formula	method	result
Ca2Si(001)/CuInS2(101) stack	ML-r2SCAN+rVV10 with HSE06 band edges	conduction band lineup (Ca2Si measured from CuInS2) 0.37 eV
RbBr(100)/RuAl2(001) stack, fit 2	ML-r2SCAN+rVV10 with HSE06 band edges	conduction band lineup (RbBr measured from RuAl2) 0.78 eV
SnTe(100)/CdGeAs2(101) stack	ML-r2SCAN+rVV10 with HSE06 band edges	conduction band lineup (SnTe measured from CdGeAs2) 0.25 eV
Fm-3m PbTe(111) on R-3m ScAlCO(01-12)	ML-r2SCAN+rVV10 with HSE06 band edges	conduction band lineup (PbTe measured from ScAlCO) -1.15 eV
As2O5(100)/AlInP2(001) [zincblende (100)] stack	ML-r2SCAN+rVV10 with HSE06 band edges	conduction band lineup (As2O5 measured from AlInP2) -1.27 eV
I4/mmm Na4OI2(001) on I-42d CuInSe2(103)	ML-r2SCAN+rVV10 with HSE06 band edges	conduction band lineup (Na4OI2 measured from CuInSe2) 2.76 eV
CrCl3(0001)/CaMg2N2(0001) stack	ML-r2SCAN+rVV10 with HSE06 band edges	conduction band lineup (CrCl3 measured from CaMg2N2) -2.12 eV
Fm-3m CaSe(100) on P213 OsSi(110)	ML-r2SCAN+rVV10 with HSE06 band edges	conduction band lineup (CaSe measured from OsSi) 0.49 eV
Ca4P2O(001)/SnO2(100) stack	ML-r2SCAN+rVV10 with HSE06 band edges	conduction band lineup (Ca4P2O measured from SnO2) 2.26 eV
BaSnO3(110)/rhombohedral Al2O3(01-12) stack, fit 2	ML-r2SCAN+rVV10 with HSE06 band edges	conduction band lineup (BaSnO3 measured from Al2O3) -5.36 eV
NaMgAs(001)/BaZnO2(01-12) stack	ML-r2SCAN+rVV10 with HSE06 band edges	conduction band lineup (NaMgAs measured from BaZnO2) -0.22 eV
Li2Te(111)/Li2O(111) stack	ML-r2SCAN+rVV10 with HSE06 band edges	conduction band lineup (Li2Te measured from Li2O) -2.34 eV